At the ML-r2SCAN level, Ti-La-O glass (cation ratio Ti:La = 76:24) (remark: a learned potential made the glass) shows a dielectric constant κ (static) of 29. According to ML-r²SCAN+rVV10 with HSE06 band edges, Se_Te in C2SeTe (Pmc2_1) (optimal growth conditions for forming the defect) (remark: further charges may be stable) has a defect formation energy with EF halfway between the VBM and CBM of -0.1 eV. According to ML-r2SCAN, MgZr32As7C21N5 (P-4m2) has a bulk resistivity at room temperature of 32 μΩ·cm. According to ML-HSE06, Zn4B2S6O25 (P-3) has a predicted energy gap of 7.1 eV. At the ML-DD-RSH-CAM level, O_N in molybdenum dinitride (P6_3/mmc) (remark: further charges may be stable) shows a trap level Et − Ev (+1/0) of 0.7 eV. At the ML-r2SCAN level, amorphous Sb67Al33 oxide (remark: a learned potential made the glass) shows a formation energy E_f of -2.2 eV atom⁻¹. At the ML-r²SCAN+rVV10 level, the Bi(0001)–1L-InSe interface shows an unrelaxed separation energy per unit area of 0.3 J m-2. At the ML-r2SCAN level, KGdCuO3 (C2/m) shows a shear modulus of 49 GPa. At the ML-r2SCAN level, beryllium orthovanadate (P2_1) shows a predicted energy gap of 3.3 eV. According to ML-r²SCAN+U, averaged at 300 K, over all directions, Cu5ZrO4(BO3)2 (Pnma) has a mean hole effective mass mh* of 5 m0. According to ML-r²SCAN+rVV10, Ir(111) on ZrSi2(001) (C49 structure) (remark: this method failed a lab check) has a work of separation (WoS) of 4.6 J m-2. According to ML-r²SCAN+rVV10, an AgBr(110)/Mg2Ge(110) junction, lattice match 2 (remark: this method failed a lab check) has a work of interfacial separation of 1.4 J m-2. According to ML-r²SCAN with HSE06 band edges, V_S in MgGeS3 (Pnma) (optimal growth conditions for forming the defect) (remark: further charges may be stable) has a defect formation energy with EF halfway between the VBM and CBM of 1.3 eV. At the ML-r2SCAN level, a-SiO2/a-HfO2 (oxide layer: 75% Li + 25% Ge) (remark: a learned potential made the glass; this method failed a lab check; the HfO2 is largely crystalline) shows a shift in threshold voltage of -0.71 V. At the ML-GW (G₀W₀@r²SCAN) level, CsTaSe4 (P2_1) shows a predicted energy gap of 1.8 eV. According to ML-HSE06, Li3PC2 (P2_1/c) has a predicted energy gap of 2.3 eV. At the ML-r²SCAN, quasi-harmonic to first order level, WRh (Pmma) shows a direction-averaged linear expansion coefficient αL(300 K) computed with the r2SCAN functional of 7 ×10⁻⁶ K⁻¹. According to ML-r2SCAN, a (100)-oriented NaLi2Ga surface (Fm-3m) has a work function Φ of 2.7 eV. At the ML-r2SCAN level, non-crystalline Co-Hf-Ta (18 at.% Hf and 4 at.% Ta, balance Co) (remark: a learned potential made the glass) shows a gravimetric density of 11.0 g/cm³. According to ML-r2SCAN, the (411) face of vasilite (Pd16S7) has a *CH3 adsorption energy ΔE from r2SCAN of 0.6 eV. At the ML-r²SCAN+rVV10 level, ScClO3 (C2/m) shows an electron effective mass of 1.2 m0. According to ML-PBEsol, Zn2Pt5As2 (P4/mmm) has a shear modulus of 48 GPa. According to ML-r2SCAN, CaLaGa3OS6 (Cmm2) has a predicted energy gap of 2.9 eV. At the ML-r²SCAN with HSE06 band edges level, F_S in Y4Ge2O7S3 (I4_1/amd) (remark: further charges may be stable) shows a trap level Et − Ev (0/-1) of 3.0 eV.